# Surrogate-model predictions for real and hypothetical materials (not first-principles results)

According to ML-DFT (r2SCAN), Ag1 Ga8 Mg9 Pd14 (I4/mmm) has an intraband plasma frequency of 6.48 eV.
At the ML-DFT (r2SCAN) level, LiSi3B (Pnma) shows an intraband plasma frequency of 1.69 eV.
According to ML-r2SCAN+rVV10, La2 Te2 Ti1 Zr1 (Immm) has an intraband plasma frequency of 2.35 eV.
According to ML-DFT (r2SCAN), B3 Ni1 Rh3 (Pnma) has an intraband plasma frequency of 3.20 eV.
At the ML-DFT (r2SCAN) level, ScHfPd4Ga2 (Pmm2) shows an intraband plasma frequency of 4.22 eV.
According to ML-DFT (r2SCAN), Ni4 Pd4 Zn1 (I4/mmm) has an intraband plasma frequency of 5.40 eV.
According to ML-DFT (r2SCAN), Au9 Ge3 La2 (C222) has an intraband plasma frequency of 3.71 eV.
At the ML-DFT (r2SCAN) level, Cu1 Ga1 Rh1 Sb1 (I4mm) shows an intraband plasma frequency of 4.97 eV.
According to ML-DFT (r2SCAN), Ag1 B8 Ni3 Ru20 Ta6 Zr2 (P4/mbm) has an intraband plasma frequency of 2.51 eV.
At the ML-DFT (r2SCAN) level, Sr5Ag6 (Immm) shows an intraband plasma frequency of 3.71 eV.
According to ML-DFT (r2SCAN), Ir1 Pt5 (R3m) has an intraband plasma frequency of 6.57 eV.
According to ML-DFT (r2SCAN), Al3 Er1 Ni2 (P6/mmm) has an intraband plasma frequency of 4.56 eV.
According to ML-DFT (r2SCAN), SrSn2Ru2Rh (I4/mmm) has an intraband plasma frequency of 3.48 eV.
According to ML-DFT (r2SCAN), Be1 Co3 Si4 (R3) has an intraband plasma frequency of 2.60 eV.
According to ML-DFT (r2SCAN), Mg13 Sc11 (Cmmm) has an intraband plasma frequency of 2.47 eV.
According to ML-DFT (r2SCAN), Mg1 Nb1 Ti1 (P4/nmm) has an intraband plasma frequency of 3.56 eV.